{"compound": "LaTaN3", "space_group": "C2/m", "method": "ML-r2SCAN meta-GGA", "formation enthalpy [eV per atom]": -1.35}
{"compound": "Cs2NpO2Br4", "space_group": "C2/m", "method": "ML-r2SCAN+rVV10", "formation enthalpy [eV per atom]": -2.18}
{"compound": "Sr2CeThP4", "space_group": "P2/m", "method": "ML-r2SCAN+rVV10", "formation enthalpy [eV per atom]": -1.54}
{"compound": "KErP2O7", "space_group": "P21/c", "method": "ML-r2SCAN meta-GGA", "formation enthalpy [eV per atom]": -2.93}
{"compound": "Y3Te2N2", "space_group": "R-3m", "method": "ML-r2SCAN meta-GGA", "formation enthalpy [eV per atom]": -1.66}
{"compound": "RuAs3O7", "space_group": "C2221", "method": "ML-r2SCAN meta-GGA", "formation enthalpy [eV per atom]": -1.09}
{"compound": "Ir4TeBi12", "space_group": "Im-3", "method": "ML-r2SCAN+rVV10", "formation enthalpy [eV per atom]": -0.07}
{"compound": "Co2O(PO4)", "space_group": "P21", "method": "ML-HSE06 hybrid DFT", "formation enthalpy [eV per atom]": -1.77}
{"compound": "RbY4SmTe4", "space_group": "C2/m", "method": "ML-r2SCAN+rVV10", "formation enthalpy [eV per atom]": -1.28}
{"compound": "Hf3BN5", "space_group": "Pnma", "method": "ML-r2SCAN meta-GGA", "formation enthalpy [eV per atom]": -1.65}
{"compound": "Ca4ScCu10P11Au", "space_group": "Pnma", "method": "ML-r2SCAN meta-GGA", "formation enthalpy [eV per atom]": -0.63}
{"compound": "CrP2F", "space_group": "Cmcm", "method": "ML-r2SCAN meta-GGA", "formation enthalpy [eV per atom]": -1.01}
{"compound": "AgReF5", "space_group": "C2/c", "method": "ML-r2SCAN meta-GGA", "formation enthalpy [eV per atom]": -1.99}
{"compound": "Hf3Zr4Co2", "space_group": "C2/m", "method": "ML-r2SCAN meta-GGA", "formation enthalpy [eV per atom]": -0.06}
{"compound": "V12AlSn3", "space_group": "Pmmm", "method": "ML-r2SCAN meta-GGA", "formation enthalpy [eV per atom]": -0.14}
{"compound": "Zr2Ta3Ti5O14", "space_group": "P43212", "method": "ML-r2SCAN+U", "formation enthalpy [eV per atom]": -3.02}
{"compound": "ZrSc3Hf2N6", "space_group": "Amm2", "method": "ML-r2SCAN meta-GGA", "formation enthalpy [eV per atom]": -2.09}
{"compound": "K2BaSiTe4", "space_group": "C2/c", "method": "ML-r2SCAN+rVV10", "formation enthalpy [eV per atom]": -1.10}
{"compound": "LaPd2Ga", "space_group": "P63/mmc", "method": "ML-r2SCAN meta-GGA", "formation enthalpy [eV per atom]": -0.88}
{"compound": "Ca5Pd6Ag", "space_group": "P-3m1", "method": "ML-r2SCAN meta-GGA", "formation enthalpy [eV per atom]": -0.59}
{"compound": "NiZr3Te", "space_group": "I4/mmm", "method": "ML-r2SCAN meta-GGA", "formation enthalpy [eV per atom]": -0.56}
{"compound": "Sr2Hf3Sn4Ru2Au", "space_group": "P4/mmm", "method": "ML-r2SCAN meta-GGA", "formation enthalpy [eV per atom]": -0.60}
{"compound": "Ca4HfZrO8", "space_group": "Cmmm", "method": "ML-r2SCAN meta-GGA", "formation enthalpy [eV per atom]": -3.46}
{"compound": "Zr8Ra3Se4", "space_group": "C2/m", "method": "ML-r2SCAN meta-GGA", "formation enthalpy [eV per atom]": -0.87}